# Surrogate-model predictions for materials that may not exist (not simulated directly)

ML-r2SCAN+rVV10 and r2SCAN predicts that ZnCu2Te3 (Cc, monoclinic) has a maximum e_33 over all directions of 0.14 C/m².

ML-r2SCAN and PBEsol+U predicts that SnZrAg2S4 (Pmn2_1, orthorhombic) has a maximum e_33 over all directions of 0.65 C/m².

ML-r2SCAN+U and HSE06 predicts that CrErO4 (I4_122, tetragonal) has a maximum e_33 over all directions of 0.01 C/m².

ML-r²SCAN predicts that ScGeTaO6 (P42nm) has a maximum e_33 over all directions of 0.86 C/m².

ML-r2SCAN+U and HSE06 gives HfPt2Sr3O9 (C2, monoclinic) a maximum e_33 over all directions of 0.42 C/m².

ML-r²SCAN predicts that SmInO3 (P63cm) has a maximum e_33 over all directions of 0.09 C/m².

ML-r2SCAN+U and HSE06 gives K2AsF6 (P-62m, hexagonal) a maximum e_33 over all directions of 0.26 C/m².

ML-r2SCAN+U and HSE06 gives WCoNdO7 (I4_122, tetragonal) a maximum e_33 over all directions of 0.06 C/m².